Estimated by a model fitted to DFT

Task: estimate the surrogate r²SCAN+rVV10 result for the Pd$_7$Se$_2$(001)/Cd(10$\bar{1}$0) interface.
Answer: W$_{sep}$ 2.2 J m-2

Task: estimate the surrogate r²SCAN+rVV10 result for the KPrTe$_2$(10$\bar{1}$4)/Si$_2$N$_2$O(010) interface.
Answer: W$_{sep}$ 1.5 J m-2

Task: estimate the surrogate r²SCAN+rVV10 result for the Pt(111)/Pt$_6$Si$_5$(001) interface.
Answer: W$_{sep}$ 4.1 J m-2

Task: estimate the surrogate r²SCAN+rVV10 result for the PtCoO$_2$(01$\bar{1}$2)/SrAs(10$\bar{1}$0) interface (remark: this method failed a lab check: work of separation).
Answer: W$_{sep}$ 1.9 J m-2

Task: estimate the surrogate r²SCAN+rVV10 result for the BaAg$_5$(0001)/TaP(101) interface.
Answer: W$_{sep}$ 2 J m-2

Q: What does surrogate r²SCAN+rVV10 give for the Hf(0001)/BaSnO$_3$(110) interface (remark: this method failed a lab check: work of separation)?
A: The W$_{sep}$ is 4 J m-2.

Q: What does surrogate r²SCAN+rVV10 give for Fm-3m SrS(100) on Pca21 PtGeSe(100)?
A: The W$_{sep}$ is 0.8 J m-2.

Task: estimate the surrogate r²SCAN+rVV10 result for the SrSn(001)/Cu$_2$ZnSiS$_4$(010) interface (remark: this method failed a lab check: work of separation).
Answer: W$_{sep}$ 0.8 J m-2